Estimates for ideal, clean interfaces

1. tetragonal Sr4P2O(101)/monoclinic ZrO2(110) interface: estimated r2SCAN+rVV10 work of interfacial separation 1.48 J m⁻²
2. tetragonal Hf3Ge2(100)/tetragonal KAlF4(001) interface: estimated r2SCAN+rVV10 (remark: this method failed a lab check: work of separation) work of interfacial separation 0.67 J m⁻²
3. W(110) on top of Mo-terminated A15-type Mo3Si(110): estimated r2SCAN+rVV10 (remark: this method has passed no lab check, and failed one on pairs that react) work of separation (WoS) 5.19 J m⁻²
4. Ir(111) on top of thortveitite-type Y2Si2O7(110): estimated r2SCAN+rVV10 (remark: this method failed a lab check: a work of adhesion's change between two substrates) work of separation (WoS) 1.09 J m⁻²
5. cubic Pt(100)/tetragonal ZnAl2Se4(001) interface: estimated r2SCAN+rVV10 (remark: this method failed a lab check: work of separation) work of interfacial separation 1.98 J m⁻²
6. TiSi2(111) [Fddd]/orthorhombic YGe3(021) interface: estimated r2SCAN+rVV10 work of interfacial separation 1.87 J m⁻²
7. Im-3m K(100) on I4/mcm Fe2B(211): estimated r2SCAN+rVV10 work of interfacial separation 1.14 J m⁻²
8. hexagonal PtSb(10-11)/orthorhombic CrB(010) interface: estimated r2SCAN+rVV10 work of interfacial separation 3.18 J m⁻²